Estimated by a model fitted to DFT

Formula & Space group & Case & Method & Energy released by the reaction Ba_Si(0) + K_i(+1) → Ba_Si–K_i(+1) [eV] \\
\hline
α-quartz SiO2 & P3221 & K_i interstitial beside Ba in place of one Si atom & ML-estimated HSE06 & 1.49 \\